{"compound": "AlAs1−xSbx (x = 0.5625)–InxAl1−xAs (x = 0.875) heterointerface (substrate: InAs0.6875P0.3125(001))", "method": "ML-HSE06 + SOC", "remark": "this method failed a lab check", "conduction band offset of the second layer with respect to the first layer [eV]": -0.95}
{"compound": "Si1−xGex (x = 0.6875)–Si1−xGex (x = 0.4375) heterointerface (substrate: Si0.875Ge0.125(001))", "method": "ML-HSE06 + SOC", "remark": "this method failed a lab check", "conduction band offset of the second layer with respect to the first layer [eV]": -0.09}
{"compound": "AlAs1−xSbx (x = 0.0625)–MgS1−xSex (x = 0.6875) heterointerface (substrate: In0.5625Ga0.4375P(110))", "method": "ML-HSE06 + SOC", "remark": "this method failed a lab check", "conduction band offset of the second layer with respect to the first layer [eV]": 0.08}
{"compound": "GaAs1−xPx (x = 0.5)–AlxGa1−xAs (x = 0.75) heterointerface (substrate: GaAs0.875Sb0.125(001))", "method": "ML-HSE06 + SOC", "remark": "this method failed a lab check", "conduction band offset of the second layer with respect to the first layer [eV]": 0.04}
{"compound": "Al0.125Ga0.875As0.8125P0.1875/In0.625Al0.375P on GaAs(110)", "method": "ML-HSE06 + SOC", "remark": "this method failed a lab check", "conduction band offset of the second layer with respect to the first layer [eV]": 0.02}
{"compound": "AlAs1−xPx (x = 0.5625)–InxAl1−xAs (x = 0.5625) heterointerface (substrate: InP(110))", "method": "ML-HSE06 + SOC", "remark": "this method failed a lab check", "conduction band offset of the second layer with respect to the first layer [eV]": 0.04}
{"compound": "AlxGa1−xAs (x = 0.9375)–AlAs1−xPx (x = 0.9375) heterointerface (substrate: GaAs(001))", "method": "ML-HSE06 + SOC", "remark": "this method failed a lab check", "conduction band offset of the second layer with respect to the first layer [eV]": -0.46}
{"compound": "CdxMg1−xSe (x = 0.0625)–Al0.375Ga0.625As0.875Sb0.125 heterointerface (substrate: In0.125Ga0.875As(001))", "method": "ML-HSE06 + SOC", "remark": "this method failed a lab check", "conduction band offset of the second layer with respect to the first layer [eV]": -0.02}
{"compound": "In0.25Al0.125Ga0.625As–AlxGa1−xAs (x = 0.0625) heterointerface (substrate: In0.5Al0.25Ga0.25As0.3125P0.6875(001))", "method": "ML-HSE06 + SOC", "remark": "this method failed a lab check", "conduction band offset of the second layer with respect to the first layer [eV]": 0.10}
{"compound": "In0.25Al0.75As0.375P0.625–In0.625Al0.1875Ga0.1875P heterointerface (substrate: GaAs(001))", "method": "ML-HSE06 + SOC", "remark": "this method failed a lab check", "conduction band offset of the second layer with respect to the first layer [eV]": 0.12}
{"compound": "InxGa1−xP (x = 0.5)–InP heterointerface (substrate: AlAs(001))", "method": "ML-HSE06 + SOC", "remark": "this method failed a lab check", "conduction band offset of the second layer with respect to the first layer [eV]": -0.32}
{"compound": "InxGa1−xAs (x = 0.8125)–AlxGa1−xSb (x = 0.1875) heterointerface (substrate: GaSb(001))", "method": "ML-HSE06 + SOC", "remark": "this method failed a lab check", "conduction band offset of the second layer with respect to the first layer [eV]": 1.02}
{"compound": "Zn0.75Cd0.25S0.8125Se0.1875–AlAs heterointerface (substrate: In0.4375Al0.5625P(001))", "method": "ML-HSE06 + SOC", "remark": "this method failed a lab check", "conduction band offset of the second layer with respect to the first layer [eV]": 0.30}
{"compound": "ZnS1−xTex (x = 0.3125)–HgxZn1−xS (x = 0.4375) heterointerface (substrate: ZnSe(110))", "method": "ML-HSE06 + SOC", "remark": "this method failed a lab check", "conduction band offset of the second layer with respect to the first layer [eV]": -0.91}
{"compound": "GaAs0.9375Sb0.0625/Si0.0625Ge0.9375 on Ge(110)", "method": "ML-HSE06 + SOC", "remark": "this method failed a lab check", "conduction band offset of the second layer with respect to the first layer [eV]": 0.01}
{"compound": "CdS–InAs1−xPx (x = 0.6875) heterointerface (substrate: GaAs(001))", "method": "ML-HSE06 + SOC", "remark": "this method failed a lab check", "conduction band offset of the second layer with respect to the first layer [eV]": 0.23}
{"compound": "AlxGa1−xAs (x = 0.6875)–In0.25Al0.625Ga0.125As0.1875P0.8125 heterointerface (substrate: In0.25Ga0.75As(001))", "method": "ML-HSE06 + SOC", "remark": "this method failed a lab check", "conduction band offset of the second layer with respect to the first layer [eV]": -0.25}
{"compound": "In0.625Al0.0625Ga0.3125As–In0.5Ga0.5As0.3125P0.6875 heterointerface (substrate: InP(001))", "method": "ML-HSE06 + SOC", "remark": "this method failed a lab check", "conduction band offset of the second layer with respect to the first layer [eV]": 0.36}
{"compound": "GaAs1−xPx (x = 0.5625)–In0.1875Ga0.8125As0.3125P0.6875 heterointerface (substrate: GaAs(001))", "method": "ML-HSE06 + SOC", "remark": "this method failed a lab check", "conduction band offset of the second layer with respect to the first layer [eV]": -0.05}
{"compound": "Al0.125Ga0.875As0.375Sb0.625–Si1−xGex (x = 0.9375) heterointerface (substrate: ZnS0.4Te0.6(110))", "method": "ML-HSE06 + SOC", "remark": "this method failed a lab check", "conduction band offset of the second layer with respect to the first layer [eV]": -0.51}
{"compound": "Si1−xBix (x = 0.21875)–Al0.125Ga0.875As0.8125Sb0.1875 heterointerface (substrate: In0.25Al0.75As(001))", "method": "ML-HSE06 + SOC", "remark": "this method failed a lab check", "conduction band offset of the second layer with respect to the first layer [eV]": 0.37}
{"compound": "In0.625Al0.375As/Al0.125Ga0.875Sb on GaSb(001)", "method": "ML-HSE06 + SOC", "remark": "this method failed a lab check", "conduction band offset of the second layer with respect to the first layer [eV]": 0.53}
{"compound": "In0.5625Ga0.4375As0.0625Sb0.9375–In0.75Ga0.25As0.625P0.375 heterointerface (substrate: InP(001))", "method": "ML-HSE06 + SOC", "remark": "this method failed a lab check", "conduction band offset of the second layer with respect to the first layer [eV]": -0.47}
{"compound": "In0.1875Al0.8125As0.0625P0.9375–AlxGa1−xAs (x = 0.625) heterointerface (substrate: AlAs(001))", "method": "ML-HSE06 + SOC", "remark": "this method failed a lab check", "conduction band offset of the second layer with respect to the first layer [eV]": 0.44}
{"compound": "Si1−xGex (x = 0.125)–Si1−xGex (x = 0.90625) heterointerface (substrate: Si0.5Ge0.5(001))", "method": "ML-HSE06 + SOC", "remark": "this method failed a lab check", "conduction band offset of the second layer with respect to the first layer [eV]": 0.56}
{"compound": "GaAs1−xSbx (x = 0.9375)–GaAs1−xSbx (x = 0.6875) heterointerface (substrate: Al0.0625Ga0.9375Sb(001))", "method": "ML-HSE06 + SOC", "remark": "this method failed a lab check", "conduction band offset of the second layer with respect to the first layer [eV]": -0.24}
{"compound": "AlxGa1−xAs (x = 0.875)–AlP heterointerface (substrate: Si0.0625Ge0.9375(001))", "method": "ML-HSE06 + SOC", "remark": "this method failed a lab check", "conduction band offset of the second layer with respect to the first layer [eV]": -0.51}
{"compound": "MgS1−xSex (x = 0.5625)–MgS1−xSex (x = 0.5) heterointerface (substrate: ZnSe0.5Te0.5(110))", "method": "ML-HSE06 + SOC", "remark": "this method failed a lab check", "conduction band offset of the second layer with respect to the first layer [eV]": 0.00}
{"compound": "GaAs0.375Sb0.625/Al0.3125Ga0.6875Sb on InP(001)", "method": "ML-HSE06 + SOC", "remark": "this method failed a lab check", "conduction band offset of the second layer with respect to the first layer [eV]": 0.36}
{"compound": "Si1−xGex (x = 0.5)–Si1−xGex (x = 0.28125) heterointerface (substrate: Si(001))", "method": "ML-HSE06 + SOC", "remark": "this method failed a lab check", "conduction band offset of the second layer with respect to the first layer [eV]": -0.09}
{"compound": "AlxGa1−xSb (x = 0.1875)–In0.125Al0.875As0.6875Sb0.3125 heterointerface (substrate: In0.875Al0.125As(001))", "method": "ML-HSE06 + SOC", "remark": "this method failed a lab check", "conduction band offset of the second layer with respect to the first layer [eV]": -0.09}
{"compound": "Hg0.3125Mg0.6875S/InP on AlAs0.0625P0.9375(110)", "method": "ML-HSE06 + SOC", "remark": "this method failed a lab check", "conduction band offset of the second layer with respect to the first layer [eV]": -0.05}